Estimated by a model fitted to DFT

With surrogate r2SCAN+rVV10, we obtain for P63/mmc Tb(0001) on P63/mmc Ti2InN(10-10) a work of separation of 2.6 J m⁻². Calculations on a Mg2PN3(100) [Cmc2_1]/MoS2(0001) [P6_3/mmc] junction with surrogate r2SCAN+rVV10 yield a work of separation of 0.48 J m⁻².